Surrogate-model predictions

Q: What does ML-estimated HSE06 give for the nearest-neighbour pair of a single Mo atom replacing Hf and the H_i defect in HfO2 in Pca21?
A: The binding energy of the complex formed via Mo_Hf(0) + H_i(-1) → Mo_Hf–H_i(-1) is 0.29 eV.